Rough figures, taken from calculations and perturbed at random

approximate HSE06 gives the Ti_Si-V_Si complex in 4H-SiC (remark: Ti_Si–v_Si(-4) may not be converged; Ti_Si–v_Si can rearrange into a lower defect; v_Si can rearrange into a lower defect) a binding energy (positive if they attract) (Ti_Si(-1) + v_Si(-3) → Ti_Si–v_Si(-4)) of 0.06 eV.
approximate HSE06 gives a hydrogen atom at an interstitial site beside a titanium atom occupying a hafnium site in HfO2 [Pca21] a complex binding energy for total charge 0 of 0.8 eV.
approximate HSE06 gives calcium on the gallium site next to lithium in place of one gallium atom in wurtzite GaN [P63mc] (remark: the host may rearrange around Ca_Ga–Li_Ga(+1)) a binding energy when E_F lies at the valence band's top of 1.81 eV.